ML estimates for possibly hypothetical materials (not simulated directly)

(110) Co1 O6 Sn1 W1 surface [P4₂nm], from the bulk band edges / ML-r2SCAN+U / IP: 7.4 eV
C12H8Li2FeN8 [C2/c], (001) surface, from the bulk band edges / ML-r2SCAN+rVV10 / IP: 5.6 eV